# Learned estimates of DFT results for real and hypothetical materials (not simulated directly)

Within ML-r2SCAN meta-GGA, Y2La2Co in I4/mmm is found to have a bulk modulus of 36 GPa. Al2CaGe2As2 in P-3m1 was studied in ML-r2SCAN+rVV10, where its bulk modulus equals 68 GPa. Within ML-r2SCAN meta-GGA, VAlMg2N4 in Cc is found to have a bulk modulus of 155 GPa. PtTlPm2Ca in P4/mmm was studied in ML-r2SCAN+rVV10, where its bulk modulus equals 59 GPa. HfSb4Te3O18 in P2_1/c was studied in ML-r2SCAN meta-GGA, where its bulk modulus equals 93 GPa. MgDy2Se4 in Pca2_1 was studied in ML-r2SCAN meta-GGA, where its bulk modulus equals 63 GPa. RuInO3 in P-1 was studied in ML-r2SCAN meta-GGA, where its bulk modulus equals 193 GPa. Within ML-r2SCAN+rVV10, C14H12MoN6NiO2 in C2/c is found to have a bulk modulus of 18 GPa. AcCu4In2 in Cmmm was studied in ML-r2SCAN meta-GGA, where its bulk modulus equals 84 GPa. Within ML-DFT (PBEsol), SrHg2 in I4/mmm is found to have a bulk modulus of 38 GPa. Ni3Ge2Si in Pmmn was studied in ML-r2SCAN meta-GGA, where its bulk modulus equals 162 GPa. Within ML-r2SCAN meta-GGA, Al3Co9B in P-3m1 is found to have a bulk modulus of 183 GPa. BaSiC3 in P6/mmm was studied in ML-r2SCAN meta-GGA, where its bulk modulus equals 102 GPa. Mo4VTa5 in P4/mmm was studied in ML-r2SCAN meta-GGA, where its bulk modulus equals 220 GPa. Cd4Zr3 in I4/mmm was studied in ML-r2SCAN+rVV10, where its bulk modulus equals 90 GPa. Within ML-r2SCAN+U+rVV10, MnBC5O5F2 in Fdd2 is found to have a bulk modulus of 11 GPa.